Estimates, from a fitted model

ML-estimated Debye characteristic temperature [K]
Ti3Al0.23Ga0.77 is 440
Gd2PdSn3 is 230
AlFeInPd is 280
LaNi3As is 280
LaHg2AsN is 200
Na0.3TaSe0.16S1.84 is 240
GdGaSn is 250
CsAuO2 is 140
Mg0.94Sn0.06Pd1.25Sb is 270
DyRh2Sn7 is 250
LuNb6Ga6 is 390
Lu4CdAg is 190
Ca4MgSi2O6 (Fddd) is 570
LuB2Os2C is 330
LaIrAl4P2 is 380
Fe2Cu is 380